Surrogate-model predictions for materials that may not exist (not simulated directly)

C20H20N4 in P-1
functional: ML-r²SCAN and r²SCAN+rVV10
high-frequency dielectric constant: 3.06

Mo6U2O23 in #69
functional: ML-DFT-HSE06
high-frequency dielectric constant: 4.28

MgDy2SiO6 in #14
functional: ML-DFT-r2SCAN
r2SCAN high-frequency relative permittivity: 3.82

InMgKS3 in #63
functional: ML-DFT-r2SCAN
high-frequency dielectric constant: 4.49

AlScZnO4 in #10
functional: ML-DFT-HSE06
high-frequency dielectric constant: 3.51

AlBeAsTe in #186
functional: ML-DFT-r2SCAN
high-frequency dielectric constant: 7.76

Bi4InLa3O16 in #1
functional: ML-DFT-r2SCAN
r2SCAN high-frequency relative permittivity: 4.99

WLaSr3N5 in #4
functional: ML-DFT-HSE06
high-frequency dielectric constant: 5.06

SnK2O3 in #62
functional: ML-r²SCANh
high-frequency dielectric constant: 2.84

S2GeO4 in #62
functional: ML-r²SCAN+U and HSE06
high-frequency dielectric constant: 3.07

Hf2CdCaO6 in #26
functional: ML-r²SCAN+U and HSE06
high-frequency dielectric constant: 4.15

LiTlCd2FeS4 in P3m1
functional: ML-DFT-HSE06
high-frequency dielectric constant: 6.01

UGa3Bi2I6 in P21/m
functional: ML-DFT-r2SCAN
r2SCAN high-frequency relative permittivity: 7.85

VRb3Se4 in #217
functional: ML-DFT-HSE06
high-frequency dielectric constant: 4.12

Ga6Ca2O11 in #12
functional: ML-DFT-r2SCAN
r2SCAN high-frequency relative permittivity: 3.48

Ca3ScN3 in P63/m
functional: ML-DFT-HSE06
high-frequency dielectric constant: 5.45

YRhGa2O6 in #176
functional: ML-DFT-r2SCAN
r2SCAN high-frequency relative permittivity: 4.64

AlYN2 in #33
functional: ML-DFT-r2SCAN
high-frequency dielectric constant: 5.40

CaBi2O4 in I41/a
functional: ML-DFT-HSE06
high-frequency dielectric constant: 4.54

Pt2AgS3 in #164
functional: ML-DFT-HSE06
high-frequency dielectric constant: 14.8

Ni(VO)2(TaO4)2·4H2O in #87
functional: ML-DFT-HSE06
high-frequency dielectric constant: 3.41

Lu2O2HfN2 in #164
functional: ML-DFT-r2SCAN
high-frequency dielectric constant: 5.93

Cu2O3 in #36
functional: ML-r²SCAN and r²SCAN+rVV10
high-frequency dielectric constant: 12.1

Cs3KF4 in Cmmm
functional: ML-DFT-r2SCAN
high-frequency dielectric constant: 2.21